README: all listed values are machine-learned estimates of what the stated method would give and should not be cited as calculations or measurements. Some random noise has been added.

The predicted bulk-to-interface segregation energy for Ga at a site normally held by Si sitting between the Lu (hcp) film and the Si(110) surface (remark: an idealized interface), using ML-estimated r2SCAN, is -1.2 eV.
The predicted bulk-to-interface segregation energy for P substituting for Si at the NbGe2 (CrSi2 type)/Si(001) interface (remark: an idealized interface), using ML-estimated r2SCAN, is about -0.6 eV.
For reference, the ML-estimated r2SCAN segregation energy (minimum dopant energy over interface sites minus its energy within the semiconductor) for an interstitial N atom at the plane of contact between Ni and Si(001) (remark: an idealized interface) is -1.5 eV.
Evaluating the dopant segregation energy (best interface site relative to the semiconductor interior, negative if the interface is preferred) for Sb at a site normally held by Ge at the buried interface of Yb-covered Ge(110) (remark: an idealized interface) with ML-estimated r2SCAN gives -1.8 eV.
Note on an interface between NiSi2 (fluorite type) and Si(110) containing Ge substituting for Si (remark: an idealized interface): bulk-to-interface transfer energy (dopant energy at the best interface site minus that in the semiconductor) with ML-estimated r2SCAN is -0.30 eV.
System: B on a host lattice site at the buried interface of YGa-covered Si(111) (remark: an idealized interface); functional: ML-estimated r2SCAN; interface segregation energy: about -0.60 eV.
This section concerns Sb on a host lattice site sitting between the ZrPt3 (relaxed from COD 1522858) film and the SiGe(110) surface (remark: an idealized interface), whose segregation energy (final minus initial energy as the dopant leaves the semiconductor interior for the best interface site) in ML-estimated r2SCAN is about -0.77 eV.
The ML-estimated r2SCAN result for the segregation energy per dopant atom of an extra Sc atom between lattice sites at the SiGe(110) face beneath a layer of ZrGe2 (remark: an idealized interface) is -2.3 eV.
Entry for the Cr_i defect located at the Si(001)/amorphous Ga0.7La0.3O1.5 boundary (remark: an idealized interface; a learned potential made the glass): ML-estimated r2SCAN segregation energy (final minus initial energy as the dopant leaves the semiconductor interior for the best interface site) = about 0.1 eV.
